- tetragonal MoO₂ (101)/Cu₂SnTe₃ (101): ML-r2SCAN+rVV10 (remark: this method failed a lab check) ideal work of separation 0.95 J/m²
- Fm-3m Ir(100) on I4/mmm K2UO4(001): ML-r2SCAN+rVV10 (remark: this method failed a lab check) ideal work of separation 0.60 J/m²
- LiH (100)/LiAlSi (110): ML-r2SCAN+rVV10 (remark: this method failed a lab check) ideal work of separation 0.60 J/m²
- Ti₈C₅ (0001)/SrO (100): ML-r2SCAN+rVV10 (remark: this method failed a lab check) ideal work of separation 1.40 J/m²
- P42/mnm MoO2(001) on P4mm PbTiO3(100), fit 2: ML-r2SCAN+rVV10 (remark: this method failed a lab check) ideal work of separation 2.08 J/m²
- HfSi₂ (010)/HfSe₃ (001): ML-r2SCAN+rVV10 (remark: this method failed a lab check) ideal work of separation 1.72 J/m²
- Hf (0001)/hexagonal MoS₂ (0001): ML-r2SCAN+rVV10 (remark: this method failed a lab check) ideal work of separation 2.22 J/m²
- TaNi₂ (001)/Bi₂MgO₆ (100): ML-r2SCAN+rVV10 (remark: this method failed a lab check) ideal work of separation 4.75 J/m²